Properties predicted by machine learning for real and hypothetical materials (not first-principles results).

Compound; Symmetry; Functional; Bulk modulus [GPa]
Si4Tc9Ni2Ir9Pd12; P31m; ML-DFT (r2SCAN); 263